These calculated values have been blurred a little, so none is exact

According to approximate r²SCAN, the sulfur–vacancy pair moving on the oxygen sublattice in hexagonal lanthanum sesquioxide (neutral) (remark: At the highest saddle the closed shell isn't the lowest electronic state; In r2SCAN a state with 2 unpaired electrons is lower at the lowest form or the saddle, and no path was calculated in it) has a migration barrier within the (0 0 1) plane of 3.22 eV.
At the approximate r²SCAN level, silicon diffusing interstitially in fluorite-type calcium difluoride (neutral) shows a migration barrier in all three dimensions of 0.43 eV.
At the approximate r²SCAN level, bromine diffusing interstitially in rhombohedral lanthanum aluminium oxide (-1 charge state) shows a migration barrier in all three dimensions of 1.49 eV.
At the approximate r²SCAN level, silicon diffusing interstitially in rutile germanium(IV) oxide (+4 charge state) shows a migration barrier along [0 0 1] of 0.76 eV.